Surrogate-model predictions

estimated r²SCAN+rVV10 gives Pm-3m LaCd(110) on P-6m2 WN(10-12) an ideal work of separation (W_sep) of 2.99 J/m².
estimated r²SCAN+rVV10 predicts that Pm-3m Ti3AlN(110) on top of Pm-3n V3Sb(110) has an ideal work of separation (W_sep) of 5.46 J/m².
estimated r²SCAN+rVV10 predicts that Fm-3m RbF(100) on top of Fd-3m C(100) has an ideal work of separation (W_sep) of 0.39 J/m².
estimated r²SCAN+rVV10 predicts that Pm-3m YbIn(110) on top of P213 RuSi(110) (remark: this method failed a lab check: work of separation) has an ideal work of separation (W_sep) of 2.85 J/m².
estimated r²SCAN+rVV10 gives Pm-3m CoGa(110) on top of Pna21 CdP2(100) (remark: this method failed a lab check: work of separation) an ideal work of separation (W_sep) of 1.14 J/m².
estimated r²SCAN+rVV10 predicts that Fm-3m Ni(110) on top of Pm-3m BaSnO3(110) (remark: this method failed a lab check: work of separation) has an ideal work of separation (W_sep) of 2.18 J/m².
estimated r²SCAN+rVV10 gives Fd-3m Ti2C(100) on Fm-3m GeTe(110) (remark: this method failed a lab check: work of separation) an ideal work of separation (W_sep) of 2.04 J/m².
estimated r²SCAN+rVV10 predicts that Pm-3m LuMg(111) on top of Im-3m Mo(111) has an ideal work of separation (W_sep) of 3.57 J/m².
estimated r²SCAN+rVV10 gives Fm-3m CoSi2(111) on top of P63/mmc Sr(10-11) an ideal work of separation (W_sep) of 2.23 J/m².
estimated r²SCAN+rVV10 gives Pnma SrCO3(101) on F-43m BN(100) an ideal work of separation (W_sep) of 1.38 J/m².
estimated r²SCAN+rVV10 predicts that Fm-3m Ir2P(110) on top of Pm-3m FeCo(110) has an ideal work of separation (W_sep) of 4.51 J/m².
estimated r²SCAN+rVV10 predicts that Pm-3m NdHg(100) on top of F-43m BN(100) (remark: this method failed a lab check: work of separation) has an ideal work of separation (W_sep) of 3.99 J/m².
estimated r²SCAN+rVV10 predicts that P-3m1 PtSe2(0001) on top of R-3 ZnPdF6(0001) (remark: this method failed a lab check: work of separation) has an ideal work of separation (W_sep) of 0.48 J/m².
estimated r²SCAN+rVV10 predicts that Pa-3 PdAs2(110) on top of Pm-3m SmRh(110) has an ideal work of separation (W_sep) of 2.72 J/m².
estimated r²SCAN+rVV10 predicts that P6/mmm ScB2(10-11) on top of R-3m NiBr2(0001) (remark: this method failed a lab check: work of separation) has an ideal work of separation (W_sep) of 0.54 J/m².
estimated r²SCAN+rVV10 gives Pm-3m TiIr3(100) on P63/mmc Ti(10-10) an ideal work of separation (W_sep) of 6.26 J/m².
estimated r²SCAN+rVV10 gives Ama2 Sr2SnS4(010) on top of R3m CsGeI3(11-20) an ideal work of separation (W_sep) of 0.32 J/m².
estimated r²SCAN+rVV10 gives I4/mmm TiAl3(001) on top of C2221 Y3TaO7(010) (remark: this method failed a lab check: work of separation) an ideal work of separation (W_sep) of 1.25 J/m².
estimated r²SCAN+rVV10 gives Pnma TiSi(210) on Pm-3m YAg(110) an ideal work of separation (W_sep) of 2.26 J/m².
estimated r²SCAN+rVV10 gives Fm-3m Au(110) on top of F-43m TbNiSb(100) (remark: this method failed a lab check: work of separation) an ideal work of separation (W_sep) of 2.26 J/m².
estimated r²SCAN+rVV10 predicts that Ibam V6Si5(010) on P4/mmm FeNi(100) has an ideal work of separation (W_sep) of 5.11 J/m².
estimated r²SCAN+rVV10 predicts that P6/mmm LaZn5(0001) on Pnma SnSe(100) (remark: this method failed a lab check: work of separation) has an ideal work of separation (W_sep) of 1.01 J/m².
estimated r²SCAN+rVV10 predicts that Pm-3m YbIn(110) on top of P-6m2 MoP(10-11) has an ideal work of separation (W_sep) of 2.78 J/m².
estimated r²SCAN+rVV10 gives Pbcn FeAl3Si2(110) on top of R-3m RbSmSe2(10-14) (remark: this method failed a lab check: work of separation) an ideal work of separation (W_sep) of 0.93 J/m².
estimated r²SCAN+rVV10 gives P42/mnm GeO2(110) on top of I-42d CdSnP2(100) an ideal work of separation (W_sep) of 0.87 J/m².
estimated r²SCAN+rVV10 gives Pnma Sr3SiO(100) on top of Fm-3m NaCl(110) an ideal work of separation (W_sep) of 0.41 J/m².
estimated r²SCAN+rVV10 gives P-6m2 LiPd(0001) on top of Pnnm CrB4(100) an ideal work of separation (W_sep) of 3.61 J/m².
estimated r²SCAN+rVV10 predicts that P3121 GaPO4(10-12) on top of I4/mmm Sr4As2O(001) has an ideal work of separation (W_sep) of 1.79 J/m².
estimated r²SCAN+rVV10 gives P-3m1 TiSe2(0001) on top of F-43m GaSb(110) (remark: this method failed a lab check: work of separation) an ideal work of separation (W_sep) of 0.28 J/m².
estimated r²SCAN+rVV10 predicts that P-421c Pd4Se(100) on top of P4/mmm PdHg(101) has an ideal work of separation (W_sep) of 2.75 J/m².
estimated r²SCAN+rVV10 gives Fd-3m PrMg2(110) on P63/mmc Hf(0001) an ideal work of separation (W_sep) of 2.63 J/m².
estimated r²SCAN+rVV10 predicts that Fd-3m MgAl2O4(110) on top of P-4m2 AlGaAs2(112) [zincblende (110)] has an ideal work of separation (W_sep) of 1.37 J/m².